Output of a DFT surrogate for materials that may not exist (not calculations).

ML-r²SCAN+U run on hafnium magnesium thallium fluoride (Hf4MgTl2F18) (space group No. 122) finished: electron band mass = 4.5 m₀
ML-r2SCAN run on RhHfSbO6 (space group No. 65) finished: isotope-pure κph at T = 300 K, averaged over directions (BTE, r2SCAN) = 28.1 W m-1 K-1
ML-r²SCAN+rVV10 run on amorphous Ge34As35Si31 (remark: a learned potential made the glass) finished: formation energy relative to the pure elements = 0.07 eV/atom
ML-r²SCAN+rVV10 with HSE06 band edges run on cubic VN(100) on top of trigonal Ge2Sb2Te5(0001) (remark: this method failed a lab check) finished: ΦBn = -0.20 eV
ML-r2SCAN run on intermetallic Fe4Al3 (space group No. 1) finished: plasma frequency = 1.95 eV
ML-r2SCAN run on BaSn2Cu3 (space group P4/mmm), (100) surface finished: E_vac − EF = 3.75 eV
ML-r²SCAN+rVV10 run on potassium copper vanadium selenide (K2CuVSe4) (space group No. 70), (103) face finished: E_vac − E_VBM = 4.51 eV
ML-r²SCAN+rVV10 run on α-Ti2Se(100) on chalcopyrite AgGaTe2(110) (remark: this method failed a lab check) finished: ideal work of separation (W_sep) = 1.74 J/m2
ML-r2SCAN run on amorphous SiO2/HfO2 with an oxide layer of 50% Dy and 50% Ge (remark: a learned potential made the glass; this method failed a lab check; the HfO2 is largely crystalline) finished: threshold voltage shift ΔVth = -0.199 V
ML-r²SCAN+rVV10 with HSE06 band edges run on orthorhombic LaAsTe(001)/cubic ZnSe(110) interface finished: valence band discontinuity ΔEv (positive if higher in LaAsTe) = 1.38 eV
ML-HSE06 on a learned potential's paths run on calcium lutetium oxide (CaLu2O4) (space group No. 63), interstitial O diffusion, ion charge: -2, path: the easiest finished: migration energy ΔEm = 0.39 eV
an ML model of the study of adsorption in HSE06+D4 (starting from r²SCAN's structures) run on nickel silicide (NiSi) (space group No. 62), (011) face finished: E_ads(F) from HSE06+D4 = -1.52 eV